Machine-learning estimates

## CaBi2HfO6 (R3), substitutional Cr on the Hf site (Cr_Hf)
ML-DFT-HSE06 results
remark: further charges may be stable
acceptor level (0/-) above Ev: 1.30 eV

## Ba2Ni2Al (R-3m)
ML-r2SCAN+rVV10 results
E_form: -0.21 eV per atom

## Li2CaBr4 (Cmmm), (001) surface
ML-DFT-r2SCAN results
specific surface energy: 0.16 J/m^2

## PbHfO3/CaHfO3 heterojunction on a (001) BaSnO3 substrate
an ML model of a dielectric-dependent hybrid+SOC results
remark: this method failed a lab check
valence-band offset (first layer minus the second layer): 1.07 eV

## Ta4MoC4 (I4/m)
ML-DFT-r2SCAN results
predicted E_gap: 0.00 eV

## a-SiO2/(Sm,Sr)Ox/a-HfO2 (Sm:Sr = 75:25 in the interlayer)
ML-DFT-r2SCAN results
remark: a learned potential made the glass; this method failed a lab check; the HfO2 is largely crystalline
ΔVth: -0.714 V

## YMn7Co16Be8 (Fm-3m)
ML-DFT-r2SCAN results
bulk modulus B0: 173 GPa

## BaAg2GeTe4 (I222)
ML-r2SCAN+rVV10 results
predicted E_gap: 0.00 eV